Surrogate-model predictions

Crystal	Theory	Remark	Result
Fm-3m PtIn2(110) on Fm-3m PbTe(100)	estimated r2SCAN+rVV10	this method failed a lab check: work of separation	ideal work of separation (W$_{sep}$) 0.8 J m⁻²
cubic ScPd$_{3}$(110) on cubic AgBr(100)	estimated r2SCAN+rVV10	this method failed a lab check: work of separation	ideal work of separation (W$_{sep}$) 1.7 J m⁻²
film of Ba(110) on Sr-terminated SrHfO$_{3}$(010) (orthorhombic perovskite structure)	estimated r2SCAN+rVV10	this method failed a lab check: a work of adhesion's change between two substrates	separation work 0.8 J m⁻²
orthorhombic ScSi(010) on tetragonal ZnGeAs$_{2}$(110)	estimated r2SCAN+rVV10	this method failed a lab check: work of separation	ideal work of separation (W$_{sep}$) 1.6 J m⁻²